Learned estimates of DFT results (not first-principles results).

We ran ML-r²SCAN on the (001) surface of Rb2AgTaS4 in Fddd and found that its VBM depth below vacuum is 4.88 eV.

When a VP/O-terminated diamond(001) Schottky junction is calculated with ML-r²SCAN with HSE06 band edges (remark: this method failed a lab check), the n-type Schottky barrier is 3.19 eV.

When a-NbO1.52N0.65/InAlAs2 is calculated with ML-r²SCAN with hybrid band edges (remark: a learned potential made the glass; this method failed a lab check), the electron injection barrier is 0.02 eV.

We ran ML-r²SCAN+rVV10 on amorphous Si82Hf16Fe2 oxynitride with 44% N (remark: a learned potential made the glass) and found that its density ρ is 3.89 g/cm³.

We ran ML-r²SCAN+rVV10 on bilayer Sr2CuO2Br2 (remark: this method failed a lab check) and found that its separation work is 0.297 J/m^2.

When Ni(111) on HfGeO4(001) is calculated with ML-r²SCAN+rVV10 with HSE06 band edges, the n-type Schottky barrier is 2.09 eV.

When tetragonal Zr2TiN4 in P4_122 is calculated with ML-r²SCAN, the ΔEf is -1.70 eV per atom.

When interstitial C in V2Pd2O9 in P21/c (in the growth that favours it most) is calculated with ML-r²SCAN with HSE06 band edges (remark: further charges may be stable), the formation energy ΔEf with the Fermi level at the center of the bandgap is 1.65 eV.

When rhombohedral La5Se4 in R-3m is calculated with ML-r²SCAN+rVV10, the ΔEf is -1.95 eV per atom.

We ran ML-HSE06 + SOC on Al0.5Ga0.5P/Al0.6875Ga0.3125P on In0.875Ga0.125P(110) (remark: this method failed a lab check) and found that its conduction band offset (Al0.6875Ga0.3125P relative to Al0.5Ga0.5P) is -0.01 eV.

We ran ML-r²SCAN on the Al host with C solute at T = 800 K and found that its ΔG_seg (bulk → GB) is -0.45 eV.

We ran an ML model of a dielectric-dependent hybrid + SOC on β-Al0.5In0.25Ga1.25O3/β-Y2O3 on β-Al0.75Ga1.25O3(−201) (remark: this method failed a lab check) and found that its conduction band offset (β-Y2O3 relative to β-Al0.5In0.25Ga1.25O3) is 1.60 eV.

When cubic Y4Ge6O19 in I23 is calculated with ML-r²SCAN (remark: without LO-TO splitting), the top zone-centre optical mode is 834 cm^-1.

We ran ML-r²SCAN+rVV10 on Sr2Ta2O7(010) [Cmcm] deposited on Ga2AsP(100) [P-4m2] [zincblende (110)] (remark: this method failed a lab check) and found that its interface separation energy is 0.92 J/m^2.

We ran ML-r²SCAN with HSE06 band edges on an YZn12/Ge(001) Schottky junction (remark: this method failed a lab check) and found that its n-type Schottky barrier is 0.42 eV.

We ran ML-HSE on orthorhombic MnO(PO4) in Pnma and found that its electronic part of the relative permittivity (εel) is 4.25.

We ran ML-r²SCAN on trigonal MgAuSnSb in P3m1 and found that its bulk modulus B is 63 GPa.

We ran ML-r²SCAN+rVV10 on La2BiO2(101) [I4/mmm] deposited on SnO(001) [P4/nmm] (remark: this method failed a lab check) and found that its interface separation energy is 0.48 J/m^2.

We ran ML-r²SCAN+rVV10 on amorphous SiO2-BaO-Al2O3 (molar ratio 74.9:22.6:2.6) (remark: a learned potential made the glass) and found that its formation energy is -3.09 eV per atom.

When the Be–Hg exchange defect in orthorhombic Hg4BeSe5 in Fddd (charge: 0) is calculated with ML-r²SCAN, the formation energy of a pair of neighbouring anti-site defects is 0.19 eV.

We ran ML-HSE on SrHfV2O8 in I-4m2 and found that its electronic part of the relative permittivity (εel) is 3.98.

We ran ML-r²SCAN+rVV10 with HSE06 band edges on the Ag3Sn(100) [Pmmn]/InSe(0001) [P6_3/mmc] interface (remark: this method failed a lab check) and found that its n-type Schottky barrier is -0.24 eV.

We ran ML-r²SCAN on SnO(SO4) in C2/c and found that its hole mass is 5.0 m_e.

When the (100) monoclinic NaSeS surface in C2 is calculated with ML-r²SCAN+rVV10, the VBM depth below vacuum is 4.93 eV.